To the reader: each result here is what a machine-learned model estimates the named functional would give, not a calculation or measurement. Some random noise has been added.

In the ML-predicted r2SCAN description of Au(111) deposited over O at a dose of 1.4e15 cm^-2 on B-ended TiB2(0001) (aluminium diboride structure) (remark: not checked against measurements), the interfacial work of separation (both surfaces relaxed, impurity retained by the one that binds it more strongly) is 0.1 J/m2.
In this work, the binding energy (cost of moving the two defects far apart, all species neutral) for the C interstitial and an interstitial Li atom in adjacent positions in the polar orthorhombic HfO2 lattice at the ML-predicted HSE06 level is about 2.70 eV.
The ML-predicted r2SCAN functional places the bulk-to-interface segregation energy for the ZrSi/Ge(110) heterointerface hosting the Cu interstitial (remark: an idealized interface) at -1.9 eV.
The entry for one P atom in place of a host O atom next to a single F atom replacing O in orthorhombic Si2N2O (remark: all defects neutral) records the ML-predicted HSE06 pair binding energy as about 3.4 eV.
With the ML-predicted HSE06 functional, the capture energy (drop in energy on adding one neutral interstitial to the neutral cluster) for a complex of one vacancy and four Ge on adjoining lattice sites in silicon with interstitial Ni attached works out to 2.9 eV.
Evaluating the interfacial work of separation (both surfaces relaxed, impurity retained by the one that binds it more strongly) for the Y(0001)/rock salt-type MgO(001) stack with S at a dose of 4.0e14 cm^-2 between the layers (remark: this method failed a lab check: a work of adhesion's change between two substrates) with ML-predicted r2SCAN+rVV10 gives 0.50 J/m².
The ML-predicted HSE06 number for the pair binding energy of the Al_i defect adjacent to a single Mo atom replacing Zn in ZnSe (F-43m) (remark: all defects neutral) is about 1.4 eV.
For Na on the In sublattice as a nearest neighbour of interstitial Co in InGaZnO4 (P2/m), the binding energy (neutral pair relative to its separate neutral parts, positive if bound) at the ML-predicted HSE06 level of theory is 4.2 eV.
Within ML-predicted HSE06, the pair binding energy (neutral charge states, negative if unbound) for the O_Ge substitutional defect as a nearest neighbour of interstitial Au in SiGe comes to 2.24 eV.
Our ML-predicted HSE06 estimate of the pair binding energy for the nearest-neighbour pair of O substituting for Si and substitutional Al in silicon (remark: all defects neutral) is about 1.6 eV.
